Surrogate-model predictions

ML-r2SCAN+rVV10 predicts that the ScSb(100) [Fm-3m]/Ni3Sn4(001) [C2/m] interface has a work of separation of 1.22 J/m².
ML-r2SCAN+rVV10 predicts that the NiSi2(110) [Fm-3m]/Li3Sb(110) [Fm-3m] interface (remark: this method failed a lab check: work of separation) has a work of separation of 1.06 J/m².
ML-r2SCAN+rVV10 gives the Be(10-10) [P63/mmc]/RbLuSe2(10-14) [R-3m] interface (remark: this method failed a lab check: work of separation) a work of separation of 0.69 J/m².
ML-r2SCAN+rVV10 gives the PtSi(011) [Pnma]/Fe(100) [Im-3m] interface a work of separation of 3.45 J/m².
ML-r2SCAN+rVV10 predicts that the Ir4Si5(100) [P21/m]/TiSi2(010) [Cmcm] interface has a work of separation of 2.99 J/m².
ML-r2SCAN+rVV10 predicts that the Ta(110) [Im-3m]/LaCuO2(01-12) [R-3m] interface (remark: this method failed a lab check: work of separation) has a work of separation of 2.6 J/m².
ML-r2SCAN+rVV10 gives the InGaN2(010) [Pmc21] [wurtzite (10-10)]/GaN(0001)B [P63mc] interface a work of separation of 2.96 J/m².
ML-r2SCAN+rVV10 gives the TiSe2(0001) [P-3m1]/TaBO4(100) [I41/amd] interface (remark: this method failed a lab check: work of separation) a work of separation of 0.31 J/m².
ML-r2SCAN+rVV10 gives the ZrTe3(001) [P21/m]/PdAs2(100) [Pa-3] interface a work of separation of 0.62 J/m².
ML-r2SCAN+rVV10 gives the Cr(110) [Im-3m]/Ti3AlN(110) [Pm-3m] interface a work of separation of 3.73 J/m².
ML-r2SCAN+rVV10 predicts that the RbLuO2(10-14) [R-3m]/CaI2(0001) [P-3m1] interface has a work of separation of 0.25 J/m².
ML-r2SCAN+rVV10 predicts that the Ti3AlC(100) [Pm-3m]/YbPd(111) [Pm-3m] interface has a work of separation of 3.05 J/m².
ML-r2SCAN+rVV10 predicts that R3m NiS(11-20) on Fm-3m MgO(100) (remark: this method failed a lab check: work of separation) has a work of separation of 0.61 J/m².
ML-r2SCAN+rVV10 predicts that the MgAu(100) [Pm-3m]/Nb3S4(10-10) [P63/m] interface has a work of separation of 1.69 J/m².
ML-r2SCAN+rVV10 gives Fm-3m AcH2(111) on P6/mmm TaB2(0001) a work of separation of 2.55 J/m².
ML-r2SCAN+rVV10 gives R-3m Bi(0001) on P63/mmc Ru(10-10) a work of separation of 2.23 J/m².